# Output of a DFT surrogate for materials that may not exist (not simulated directly)

orthorhombic Y$_{3}$Ti$_{4}$Mo$_{7}$N$_{11}$ in No. 71
functional: ML-r²SCAN
ρ(300 K): 75 μΩ cm

Co$_{81}$Fe$_{12}$B$_{7}$ glass
functional: ML-r²SCAN
remark: a learned potential made the glass
density ρ: 8.6 g/cc

amorphous Hf54Mg46 oxide
functional: ML-r2SCAN with HSE06's shift
remark: a learned potential made the glass; this method failed a lab check
estimated E$_{Tauc}$: 5.6 eV

Zr$_{50}$B$_{29}$Nb$_{21}$ glass
functional: ML-r²SCAN
remark: a learned potential made the glass; the modulus is about 15% above a fully relaxed glass's
modulus of elasticity: 118 GPa

cubic BiPdSe (100) surface in No. 198
functional: ML-RPBE
E$_{ads}$ of CH$_{3}$ (RPBE): 1.0 eV

amorphous Te$_{79}$Ge$_{21}$
functional: ML-r2SCAN+D3
remark: a learned potential made the glass
per-atom formation energy: 0.1 eV atom⁻¹

monoclinic ScAs$_{3}$O$_{9}$ in No. 9
functional: ML-r2SCAN+U and HSE06
electronic part of the relative permittivity (ε$_{el}$): 2.9

amorphous Nb$_{2}$O$_{5}$/WO$_{3}$/Al$_{2}$O$_{3}$-doped TeO$_{2}$ (10.2 mol% Nb$_{2}$O$_{5}$, 9.1 mol% WO$_{3}$ and 3.4 mol% Al$_{2}$O$_{3}$)
functional: ML-r2SCAN with HSE06's shift
remark: a learned potential made the glass; this method failed a lab check
estimated E$_{Tauc}$: 3.6 eV

Ti$_{3}$Ga/ZnO(0001) interface
functional: ML-r2SCAN with HSE06 band edges
remark: this method failed a lab check
Schottky barrier height for electrons: -0.5 eV

triclinic Co$_{3}$Pd$_{2}$O$_{9}$ in No. 2
functional: ML-PBE0
electronic part of the relative permittivity (ε$_{el}$): 10

tetragonal HfO$_{2}$(001)/Gd$_{2}$Sn$_{2}$O$_{7}$(110) interface
functional: ML-r2SCAN+rVV10 with HSE06 band edges
remark: 4f levels left out
E$_{v}$(film) - E$_{v}$(substrate): -0.2 eV

amorphous Si$_{0.59}$Sn$_{0.41}$O$_{0.96}$N$_{0.69}$
functional: ML-r2SCAN+rVV10
remark: a learned potential made the glass
energy of formation ΔE$_{f}$: -1.7 eV atom⁻¹

orthorhombic Zn$_{2}$VN$_{3}$ in No. 36, Al incorporated on the Zn sublattice
functional: ML-HSE
remark: further charges may be stable
transition level ε(+/0) measured from the VBM: 2.2 eV

monoclinic Ca$_{2}$MgWO$_{6}$ (10$\bar{1}$) surface in No. 14
functional: ML-r2SCAN+rVV10
surface energy γ: 1.6 J/m^2

Al0.1875Ga0.8125N/GaSb on AlN(10−10)
functional: ML-HSE06 + SOC
remark: this method failed a lab check
E$_{c}$(second layer) - E$_{c}$(first layer): -0.4 eV

rhombohedral Sc$_{2}$GeSe$_{4}$ in No. 166
functional: ML-r2SCANh
remark: without LO-TO splitting
highest-frequency Γ mode without LO–TO splitting: 278 cm⁻¹

SrHgMo2O8 in I-4
functional: ML-r²SCAN
electronic dielectric permittivity ε$_{el}$ (r2SCAN meta-GGA): 4.3

PdSn$_{3}$/4H-SiC(000$\bar{1}$) interface
functional: ML-r2SCAN with HSE06 band edges
remark: this method failed a lab check
Schottky barrier height for electrons: 2.4 eV

cubic Sc$_{2}$Rh$_{3}$Al$_{9}$ in No. 225
functional: ML-r²SCAN
G-modulus: 87 GPa

orthorhombic CoAl in No. 63, Al diffusing interstitially, path: the easiest
functional: ML-r2SCAN on a learned potential's paths
migration barrier E$_{m}$: 0.7 eV

monoclinic VCrNiW$_{3}$O$_{14}$ in No. 15, absolute temperature 300 K
functional: ML-r²SCAN
κ$_{lat}$ without phonon-isotope scattering: 4 W/(m K)

amorphous HfO$_{2}$-Ga$_{2}$O$_{3}$-ZnO (19.8 mol% Ga$_{2}$O$_{3}$ and 19.2 mol% ZnO, balance HfO$_{2}$)
functional: ML-r2SCAN+rVV10
remark: a learned potential made the glass
density ρ: 7.7 g/cc

orthorhombic CaCuAl (101) surface in No. 62
functional: ML-LDA
work function Φ: 2.8 eV

monoclinic CaS$_{3}$O$_{10}$ in No. 14, Cu incorporated on the O sublattice
functional: ML-r2SCAN with HSE06 band edges
remark: further charges may be stable
transition level ε(+/0) measured from the VBM: 2.9 eV

NaInSnSe4 in P-43m, (100) surface
functional: ML-r2SCAN+rVV10
surface energy γ: 0.3 J/m^2

rhombohedral NbMo$_{4}$ (0001) surface in No. 166
functional: ML-r²SCAN
surface energy γ: 3.2 J/m^2

rhombohedral Bi in No. 166, dilute Ta impurity
functional: ML-r2SCAN+rVV10
solution enthalpy referenced to the pure solute element: 3.2 eV

MgGa$_{2}$/SiGe(110) interface
functional: ML-r²SCAN
interfacial energy: 0.7 J/m^2

amorphous S$_{57}$Bi$_{20}$Te$_{18}$Sb$_{5}$
functional: ML-r2SCAN with HSE06's shift
remark: a learned potential made the glass; this method failed a lab check
estimated E$_{Tauc}$: 1.2 eV

Ge/InAsP (P fraction 0.9375) heterojunction on Ge(001)
functional: ML-HSE06 + SOC
remark: this method failed a lab check
E$_{v}$(first layer) - E$_{v}$(second layer): 0.7 eV

monoclinic LaSc$_{5}$N$_{6}$ in No. 12
functional: ML-r²SCAN
electronic part of the relative permittivity (ε$_{el}$): 11

monoclinic Dy$_{2}$Pd$_{3}$Si$_{5}$ (12$\bar{1}$) surface in No. 15
functional: ML-r²SCAN
surface energy γ: 1.3 J/m^2